Estimates from a network trained on simulations for possibly hypothetical materials (not calculations).

At the ML-r2SCAN level, CaRe₂O₈ (space group #82) (at 300 kelvin) shows a κ_lat (grain size 100 nm) of 0.9 W/(m K).
According to ML-r2SCAN, BaRaN₂F₁₄ (space group #148) (at 300 kelvin) has a κ_lat (grain size 100 nm) of 0.7 W/(m K).
At the ML-r2SCAN level, KHCrO₃ (space group #2) (at 300 kelvin) shows a κ_lat (grain size 100 nm) of 1.6 W/(m K).
At the ML-r2SCAN level, La₃In₃SnSe₆S₄ (space group #155) (at 300 kelvin) shows a κ_lat (grain size 100 nm) of 0.5 W/(m K).
According to ML-r²SCAN+rVV10, Ag₃TaS₄ (space group #62) (at 300 kelvin) has a κ_lat (grain size 100 nm) of 0.37 W/(m K).
According to ML-r²SCAN+rVV10, NaLa₄GaS₈ (space group #82) (at 300 kelvin) has a κ_lat (grain size 100 nm) of 1.1 W/(m K).
According to ML-r²SCAN+U, In₂AlRhO₆ (space group #146) (at 300 kelvin) has a κ_lat (grain size 100 nm) of 7 W/(m K).
At the ML-r2SCAN level, Mg₂AlTaO₆ (space group #72) (at 300 kelvin) shows a κ_lat (grain size 100 nm) of 5 W/(m K).
At the ML-r2SCAN level, Ca2OBr2 (space group Fm-3c) (at 300 K) shows a κ_lat (grain size 100 nm) of 2.1 W/(m K).
According to ML-r²SCAN+rVV10, Ca4Te3S (space group Pmm2) (at 300 K) has a κ_lat (grain size 100 nm) of 2.4 W/(m K).
According to ML-r²SCAN+rVV10, TbInZrS5 (space group Pnma) (at 300 K) has a κ_lat (grain size 100 nm) of 1.4 W/(m K).
According to ML-r²SCAN+U, Mg₃CoSi₂O₈ (space group #26) (at 300 kelvin) has a κ_lat (grain size 100 nm) of 6 W/(m K).
At the ML-r²SCAN+U level, NiZrUO₆ (space group #163) (at 300 kelvin) shows a κ_lat (grain size 100 nm) of 3.2 W/(m K).
At the ML-r²SCAN+U level, Mn₄Nb₂O₉ (space group #165) (at 300 kelvin) shows a κ_lat (grain size 100 nm) of 2.9 W/(m K).
At the ML-r2SCAN level, Y₂Te₂S (space group #12) (at 300 kelvin) shows a κ_lat (grain size 100 nm) of 1.8 W/(m K).
At the ML-r2SCAN level, RbZn(HSeS₃)₂Cl (space group #13) (at 300 kelvin) shows a κ_lat (grain size 100 nm) of 0.5 W/(m K).